Estimates for ideal, clean interfaces

AgScSe2(10-12) with a barium chloride (001) overlayer / ML-predicted r2SCAN+rVV10 / work of separation 0.5 J/m²